Estimated by a model fitted to DFT

Crystal & Theory & Remark & Interface separation energy [J/m²] \\
\hline
tetragonal Y₂BiO₂(001) on top of tetragonal ZnSnP₂(110) & surrogate r²SCAN+rVV10 & this method failed a lab check: work of separation & 2.36 \\
Cmcm TaB(010) on Pnma CoB(110) & surrogate r²SCAN+rVV10 & - & 5.53 \\